Estimates for ideal, clean interfaces

- orthorhombic CsS (010)/chalcopyrite-type CuPN2 (100) interface: surrogate r2SCAN+rVV10 separation work 0.9 J m-2
- rhombohedral RbDyO2 (10-14)/tetragonal CuGaS2 (110) interface: surrogate r2SCAN+rVV10 separation work 0.8 J m-2
- tetragonal InBi (001)/orthorhombic VB (010) interface: surrogate r2SCAN+rVV10 separation work 2.6 J m-2
- cubic RuSi (100)/orthorhombic CaBr2 (010) interface: surrogate r2SCAN+rVV10 separation work 0.6 J m-2
- hexagonal Ti (0001)/rhombohedral RbDyO2 (10-14) interface: surrogate r2SCAN+rVV10 (remark: this method failed a lab check: work of separation) separation work 1.9 J m-2
- bcc Cr (110)/bcc Na (110) interface: surrogate r2SCAN+rVV10 separation work 1.5 J m-2
- cubic LaZn (110)/C15 NdPt2 (110) interface: surrogate r2SCAN+rVV10 separation work 3 J m-2
- tetragonal BaNb4O6 (001)/cubic RuS2 (100) interface: surrogate r2SCAN+rVV10 (remark: this method failed a lab check: work of separation) separation work 1.4 J m-2
- CaCu5-type YCo5 (0001)/hexagonal Ti (0001) interface: surrogate r2SCAN+rVV10 separation work 5.3 J m-2
- C15 ZrW2 (111)/C15 ScNi2 (111) interface: surrogate r2SCAN+rVV10 separation work 5.2 J m-2
- C15 ScNi2 (110)/InSe (0001) (P6_3/mmc) interface: surrogate r2SCAN+rVV10 (remark: this method failed a lab check: work of separation) separation work 1.7 J m-2
- orthorhombic NiGe (001)/rhombohedral BaSnF6 (10-10) interface: surrogate r2SCAN+rVV10 (remark: this method failed a lab check: work of separation) separation work 0.3 J m-2
- hexagonal SrPd5 (11-21)/hexagonal Ti2GaC (0001) interface: surrogate r2SCAN+rVV10 separation work 4.3 J m-2
- rhombohedral BiFeO3 (11-20)/tetragonal HgCdTe2 (100) [zincblende (110)] interface: surrogate r2SCAN+rVV10 separation work 0.6 J m-2
- cubic MgAg (110)/Heusler Co2MnSn (100) interface: surrogate r2SCAN+rVV10 separation work 2.8 J m-2
- rock-salt InTe (111)/orthorhombic K2Se3 (110) interface: surrogate r2SCAN+rVV10 (remark: this method failed a lab check: work of separation) separation work 0.6 J m-2
- tetragonal Pt3Ge (112)/hexagonal NbAu2 (10-10) interface: surrogate r2SCAN+rVV10 separation work 4.7 J m-2
- hexagonal Pd2Ge (10-10)/orthorhombic Sc2Te3 (001) interface: surrogate r2SCAN+rVV10 (remark: this method failed a lab check: work of separation) separation work 1.2 J m-2
- Pm-3m NiAl(110) on P63/mmc MnTe(0001): surrogate r2SCAN+rVV10 (remark: this method failed a lab check: work of separation) separation work 1 J m-2
- hexagonal YGa2 (11-20)/cubic SrMg (100) interface: surrogate r2SCAN+rVV10 separation work 2 J m-2
- rutile IrO2 (110)/orthorhombic YCuS2 (100) interface: surrogate r2SCAN+rVV10 (remark: this method failed a lab check: work of separation) separation work 2.4 J m-2
- Pd (111)/MgF2 (100) (rutile structure): surrogate r2SCAN+rVV10 (remark: this method failed a lab check: a work of adhesion's change between two substrates) ideal work of separation (W_sep) 0.5 J m-2
- Cmc21 Cs2S3(110) on R-3m NaTmS2(0001): surrogate r2SCAN+rVV10 separation work 0.5 J m-2
- P63/mmc Cd(10-10) on I41md TaAs(103): surrogate r2SCAN+rVV10 separation work 1.2 J m-2